Values estimated by a neural network (not first-principles results):

We ran an ML model of a learned potential on amorphous La62Si38 oxynitride with 21% N and found that its volumetric mass density is 5.21 g/cm^3.
When aluminum silicon titanium oxide glass (Si/(Al+Si+Ti) = 0.39, Ti/(Al+Si+Ti) = 0.11) is calculated with an ML model of a learned potential, the volumetric mass density is 2.61 g/cm^3.
When amorphous Ge12Sb12Ga7Se69 is calculated with an ML model of a learned potential, the volumetric mass density is 4.53 g/cm^3.
When aluminum lanthanum oxide glass (Al0.65La0.35O1.5) is calculated with an ML model of a learned potential, the volumetric mass density is 4.33 g/cm^3.
When Ga–As–Te–S glass (5 at.% Ga, 20 at.% As, 11 at.% Te and 64 at.% S) is calculated with an ML model of a learned potential, the volumetric mass density is 3.20 g/cm^3.
When aluminum lanthanum silicon oxide glass (La/(Al+La+Si) = 0.22, Si/(Al+La+Si) = 0.2) is calculated with an ML model of a learned potential, the volumetric mass density is 3.69 g/cm^3.
When magnesium silicon aluminum tantalum oxide glass (Si/(Mg+Si+Al+Ta) = 0.26, Al/(Mg+Si+Al+Ta) = 0.06, Ta/(Mg+Si+Al+Ta) = 0.05) is calculated with an ML model of a learned potential, the volumetric mass density is 3.24 g/cm^3.
We ran an ML model of a learned potential on amorphous Ge40S44Te16 and found that its volumetric mass density is 3.73 g/cm^3.
When ScTe glass (atomic ratio Sc:Te = 20:80) is calculated with an ML model of a learned potential, the volumetric mass density is 5.30 g/cm^3.
When Si–Sb–Te–Se glass (17 at.% Si, 20 at.% Sb, 40 at.% Te and 23 at.% Se) is calculated with an ML model of a learned potential, the volumetric mass density is 4.67 g/cm^3.
We ran an ML model of a learned potential on amorphous Ge19Si11Bi8Se42Te20 and found that its volumetric mass density is 4.44 g/cm^3.
We ran an ML model of a learned potential on amorphous Si66Ti13Sr12La9 oxide and found that its volumetric mass density is 3.03 g/cm^3.